Estimates, from a fitted model

# ML-estimated elastic modulus [GPa]; ML-estimated formation enthalpy [eV/atom]
Hf0.9Nb0.1Si0.87: 259, -0.9
CInMo2: 228, -0.08
Sc0.18V0.82C: 430, -0.60